Estimated by a model fitted to DFT

With ML-predicted HSE06, we obtain for interstitial O adjacent to a single N interstitial in α-quartz SiO2 a complex binding energy for total charge 0 of 2.68 eV.
Calculations on F on the O sublattice immediately neighbouring the Ba-on-Zn substitution in wurtzite ZnO (P63mc) with estimated HSE06 yield a binding energy (positive if they attract) (Ba_Zn(0) + F_O(+1) → Ba_Zn–F_O(+1)) of 0.37 eV.